Estimated by a model fitted to DFT

film of Ti3B4(001) on YCuO2(10-10); estimated r2SCAN+rVV10 (remark: this method failed a lab check: work of separation); interface separation energy: 1.8 J/m2
P4/mmm TaRu(110) on P42/mnm MoO2(100); estimated r2SCAN+rVV10; interface separation energy: 3.36 J/m2
film of In(101) on SnNb2O6(100); estimated r2SCAN+rVV10 (remark: this method failed a lab check: work of separation); interface separation energy: 0.55 J/m2
film of ScRh3(110) on MgAl2O4(100); estimated r2SCAN+rVV10 (remark: this method failed a lab check: work of separation); interface separation energy: 2.54 J/m2
film of V3S(101) on B6O(10-11); estimated r2SCAN+rVV10 (remark: this method failed a lab check: work of separation); interface separation energy: 3.27 J/m2
film of W2B(211) on BaAg5(10-10); estimated r2SCAN+rVV10; interface separation energy: 2.36 J/m2
film of CoPt(100) on PdS(110); estimated r2SCAN+rVV10 (remark: this method failed a lab check: work of separation); interface separation energy: 2.17 J/m2
film of MnGa(001) on Co2Si(100); estimated r2SCAN+rVV10; interface separation energy: 4.78 J/m2
R-3m Bi(01-12) on P21/m HfS3(001); estimated r2SCAN+rVV10 (remark: this method failed a lab check: work of separation); interface separation energy: 0.28 J/m2
Fm-3m LaTe(100) on Pa-3 MgSe2(100); estimated r2SCAN+rVV10 (remark: this method failed a lab check: work of separation); interface separation energy: 1.63 J/m2
film of Si3Ge(112) [diamond structure (110)] on CdF2(110); estimated r2SCAN+rVV10; interface separation energy: 2.04 J/m2
film of Ba3As2O8(01-12) on ZnAl2O4(110); estimated r2SCAN+rVV10; interface separation energy: 1.69 J/m2
film of HfSi(110) on SrNbO3(101); estimated r2SCAN+rVV10; interface separation energy: 1.88 J/m2
film of PrHg(111) on HgIn(01-12); estimated r2SCAN+rVV10; interface separation energy: 1.87 J/m2
film of BP(111)B on Ca3SiO(110); estimated r2SCAN+rVV10; interface separation energy: 1.71 J/m2
film of Zn(0001) on V3Si(100); estimated r2SCAN+rVV10; interface separation energy: 2.96 J/m2